However they are worded, all statements below give machine-learned estimates of the named method's results, not calculations or measurements. Some random noise has been added.

The estimated HSE06 functional places the defect-pair binding energy (all species neutral, positive for attraction) for Nb occupying one Ge site as a nearest neighbour of substitutional Fe in Ge at 1.9 eV.
This section concerns the 1NN complex of one Pd atom in place of a host Si atom with the As_Ge substitutional defect in SiGe, ordered as zinc blende (the real alloy is random) (remark: all defects neutral), whose pairwise binding energy in estimated HSE06 is about 1.4 eV.
Within estimated HSE06, the neutral-pair binding energy (positive when the pair is more stable than its separate neutral parts) for the Cr_Ge substitutional defect immediately neighbouring an interstitial Li atom in SiGe (F-43m) comes to about 1.5 eV.
Evaluating the pairing energy (isolated neutral defects minus neutral pair, positive if bound) for Ge (Fd-3m) with one Sr atom in place of a host Ge atom sitting right next to Zr substituting for Ge with estimated HSE06 gives 2.4 eV.
Note that the estimated HSE06 binding energy for a single Se atom replacing Ge and a single Ag interstitial on neighbouring sites in germanium (remark: all defects neutral) is 0.4 eV.
With exchange and correlation described by estimated HSE06, the binding energy (energy released when two neutral defects form a neutral pair) for one vanadium atom in an interstitial position and Ta at an interstitial site side by side in SiGe, ordered as zinc blende (the real alloy is random) is about 0.98 eV.
Turning to the complex formed when interstitial Al joins a vacancy decorated with three Sb on adjacent substitutional sites in silicon (remark: all defects neutral), the estimated HSE06 stepwise interstitial binding energy amounts to 4.0 eV.
Entry for SiGe (F-43m) with one Co atom in an interstitial position sitting right next to Pt substituting for Ge (remark: all defects neutral): estimated HSE06 pairwise binding energy = 1.8 eV.
With exchange and correlation described by estimated HSE06, the total binding energy (fully separated minus clustered, neutral charge states throughout) for the BeBi3V cluster in Ge (Fd-3m) is 5.6 eV.
In estimated HSE06, the total cluster binding energy associated with a cluster of two Mg and two As substituted next to a vacancy in silicon (remark: all defects neutral) is about 7.5 eV.
The short answer is that the estimated HSE06 pair binding strength (energy by which the neutral pair lies below its separate neutral constituents) for the 1NN complex of N occupying one Ge site with the Li_i defect in Ge (Fd-3m) is 0.70 eV.
Estimated HSE06 | the 1NN complex of a single Al interstitial with a single Mn interstitial in SiGe (F-43m) | pair binding strength (energy by which the neutral pair lies below its separate neutral constituents) | 1.0 eV
In the estimated HSE06 description of Y substituting for Ge adjacent to the Cd_Ge substitutional defect in germanium, the defect binding energy (pair and separate parts all uncharged, positive means bound) is 0.9 eV.
